Surrogate-model predictions

surrogate r²SCAN+rVV10 run on Ru5Si3(110) (Pbam)/LiPd(10-10) (P-6m2) interface finished: work of separation = 3.74 J/m²
surrogate r²SCAN+rVV10 run on ZrTe2(0001) (P-3m1)/TaGe2(10-11) (P6_222) interface finished: work of separation = 0.64 J/m²
surrogate r²SCAN+rVV10 run on Li2AgSb(110) (F-43m)/ZnS(110) (F-43m) interface finished: work of separation = 0.62 J/m²
surrogate r²SCAN+rVV10 run on YF3(010) (Pnma)/ZrSe3(001) (P2_1/m) interface finished: work of separation = 0.24 J/m²